Rough figures, taken from calculations and perturbed at random

## β-Ga2O3, Ti replacing a Ga atom beside a Cl atom occupying an O site
approximate HSE06 results
binding energy in the neutral charge state: -0.26 eV

## zircon-type HfSiO4, P_Si-Si_Hf pair
approximate HSE06 results
neutral-state association energy: 2.01 eV

## h-BN (P63/mmc), Be on the B site paired with Mg on the B site
approximate HSE06 results
remark: Be_B–Mg_B(+2) can rearrange into a lower defect; the host may rearrange around Be_B–Mg_B(+1)
location of ε(+2/+1) above the valence band edge: 0.24 eV

## wurtzite AlN, C_N-V_N complex
approximate HSE06 results
stabilization energy of the pair in C_N(0) + v_N(+2) → C_N–v_N(+2): 0.87 eV

## alpha-Al2O3 (R-3c), complex of a single H interstitial and a single Ge atom replacing Al at nearest-neighbour separation
approximate HSE06 results
position of the 0/-1 level above the VBM: 5.73 eV

## InP, vacancy-mediated Zr_In (V_In partner) with charge -2, zinc-blende
approximate HSE06 results
hopping barrier for long-range diffusion (in all three dimensions): 1.86 eV

## monoclinic HfO2, nearest-neighbor pair of magnesium in place of one hafnium atom and magnesium at a hafnium site
approximate HSE06 results
remark: the host may rearrange around Mg_Hf–Mg_Hf(0)
binding energy, neutral complex from neutral partners: 0.84 eV

## wurtzite GaN, Zn on Ga's site next to interstitial Li
approximate HSE06 results
charge-neutral pair binding energy: 3.86 eV

## bixbyite In2O3, nearest-neighbor pair of a N atom occupying an O site and Al at an In site
approximate HSE06 results
remark: the host may rearrange around Al_In–N_O(+4)
stabilization energy of the pair in Al_In(0) + N_O(+4) → Al_In–N_O(+4): 0.88 eV

## SiC (P63mc), P(Si) diffusing via V(Si) in charge state +1, 4H
approximate HSE06 results
remark: The program warned of excitonic_instability at the lowest form or on the highest hop, so an electronic state may not be the lowest; At the highest saddle the closed shell isn't the lowest electronic state; If the spin changes on the way, to 2 unpaired electrons, the barrier in r2SCAN could be as low as 5.53 eV; If the spin changes on the way, to 2 unpaired electrons, the barrier in HSE06 could be as low as 6.24 eV
kinetic barrier to long-range diffusion (within the (0 0 1) plane): 6.38 eV

## α-quartz SiO2, first-neighbour pair formed by a vacant Si site and the F-on-O substitution
approximate HSE06 results
remark: F_O–v_Si(-3) may not be converged; the host may rearrange around v_Si(-2)
complex binding energy, F_O(-1) + v_Si(-2) → F_O–v_Si(-3): 5.97 eV

## hexagonal La2O3, Ge atom occupying a La site next to a Hf_La substitution
approximate HSE06 results
binding energy (Fermi level at mid-gap): 0.56 eV

## diamond-cubic Ge (Fd-3m), B on Ge's site next to S on Ge's site
approximate HSE06 results
stabilization energy of the pair in B_Ge(-1) + S_Ge(+2) → B_Ge–S_Ge(+1): 0.28 eV

## sinoite (Si2N2O), P-on-Si substitution paired with the F-on-O substitution at nearest-neighbour distance
approximate HSE06 results
remark: some electrons of F_O–P_Si(-4) may be the host's own; F_O–P_Si(-4) may not be converged
ε(-2/-4) − E_V: 6.15 eV

## cubic diamond (C), Ge on C's site next to S on C's site
approximate HSE06 results
charge-conserving binding energy for Ge_C(0) + S_C(+2) → Ge_C–S_C(+2): -0.72 eV

## InGaZnO4 (P2/m), complex of N at a site normally held by O and one Al atom in place of a host Zn atom at nearest-neighbour separation, an ordered alloy
approximate HSE06 results
binding energy of the neutral pair: 1.96 eV